Learned estimates of DFT results for known or invented materials:

Hf3PtSi3 (space group C2/m)
functional: ML-r²SCAN
luminous transmittance of a 10 nm thick film: 24.6 %

Li3Mg9In3Ir5Au (space group #65)
functional: ML-r²SCAN
luminous transmittance of a 10 nm thick film: 35.3 %

Mn3NbV2Tc2Ir4 (space group P2/m)
functional: ML-r²SCAN
luminous transmittance of a 10 nm thick film: 11.4 %

La8Sb3Te4Se (space group #71)
functional: ML-r²SCAN+rVV10
luminous transmittance of a 10 nm thick film: 55.0 %

MgCu2Ge5 (space group Immm)
functional: ML-r²SCAN
luminous transmittance of a 10 nm thick film: 15.4 %

In6Mo3Ru3Pb2Se22 (space group #166)
functional: ML-r²SCAN+rVV10
luminous transmittance of a 10 nm thick film: 41.0 %

SrCa2ZnGa11Co3 (space group #123)
functional: ML-r²SCAN
luminous transmittance of a 10 nm thick film: 17.1 %

Cu2Ni6Mg (space group #12)
functional: ML-r²SCAN
luminous transmittance of a 10 nm thick film: 25.1 %

CaNb2B6 (space group #71)
functional: ML-r²SCAN
luminous transmittance of a 10 nm thick film: 29.6 %

WCu3Si8P12 (space group #1)
functional: ML-r²SCAN
luminous transmittance of a 10 nm thick film: 39.8 %

LaGa4Au (space group #216)
functional: ML-r²SCAN
luminous transmittance of a 10 nm thick film: 15.0 %

Li3Al2Ge2 (space group Immm)
functional: ML-r²SCAN
luminous transmittance of a 10 nm thick film: 23.8 %

HfNi2Cu3 (space group P6/mmm)
functional: ML-r²SCAN
luminous transmittance of a 10 nm thick film: 23.5 %

Hf2Ni3Au2 (space group R3m)
functional: ML-r²SCAN
luminous transmittance of a 10 nm thick film: 23.6 %

InSc3Se4 (space group Cmmm)
functional: ML-r²SCAN
luminous transmittance of a 10 nm thick film: 65.4 %

Mg9Tl4Sn5Bi3Pb (space group #12)
functional: ML-r²SCAN
luminous transmittance of a 10 nm thick film: 17.2 %